| Crystal | Space group | System | Theory | Remark | Result |
|---|---|---|---|---|---|
| amorphous Zr56Ta32Al12 oxide | - | - | ML-r2SCAN+rVV10 | a learned potential made the glass | E_form -3.39 eV/atom |
| LaRh2 contact on InAlAs2(110) | - | - | ML-r²SCAN | - | interfacial energy γ -0.10 J/m^2 |
| O6 Ra2 Sn1 Ti1(010) slab | No. 1 | - | ML-r²SCAN | - | γ_surf 1.02 J/m^2 |
| melt-quenched amorphous Fe53P47 (at.%) | - | - | ML-r²SCAN | a learned potential made the glass; the modulus is about 15% above a fully relaxed glass's | Young's modulus of elasticity 156 GPa |
| TiBi on amorphous Al2O3 | - | - | ML-r²SCAN | a learned potential made the glass | unrelaxed W_sep 0.54 J/m^2 |
| melt-quenched amorphous (In2O3)0.429(HfO2)0.414(SiO2)0.157 | - | - | ML-r²SCAN | a learned potential made the glass | zero-frequency dielectric constant 15.6 |
| Sc3RuC4 contact on SiGe(110) | - | - | ML-r2SCAN with HSE06 band edges | this method failed a lab check | E_c − E_F at the interface 0.60 eV |
| Ti2Al4Co3Pt3 | P63/mmc | - | ML-GGA-PBEsol | - | compression modulus 194 GPa |
| Cu1 Pd9 Sc2 | No. 123 | - | ML-r²SCAN | - | plasma frequency 3.93 eV |
| melt-quenched amorphous (ZnO)0.656(SiO2)0.19(In2O3)0.058(SnO2)0.095 | - | - | ML-r2SCAN+rVV10 | a learned potential made the glass | Young's modulus of elasticity 95 GPa |
| Rh2Ge contact on Ga2AsSb(110) | - | - | ML-r²SCAN | - | interfacial energy γ 0.39 J/m^2 |
| Al1 Hf1 O6 V1 | No. 5 | neutral O monovacancy (v_O), O-rich limit | ML-r²SCAN | - | defect formation energy 3.84 eV |
| Ge1 O1 S1(100) slab | No. 5 | - | ML-r²SCAN | - | VBM depth below vacuum 6.95 eV |
| 1L Bi2Se3 supported on Bi(0001) | - | - | ML-r2SCAN+rVV10 with HSE06 band edges | this method failed a lab check | E_c − E_F at the interface -0.77 eV |
| Cl5 Cs1 Mn2(001) slab | No. 140 | from the bulk band edges | ML-HSE | - | VBM depth below vacuum 5.93 eV |
| Al2 O14 Sc2 Sr5 Y2 | No. 156 | - | ML-r2SCAN, quasi-harmonic to first order | - | average linear CTE at 300 K (r2SCAN) 8.6 ppm/K |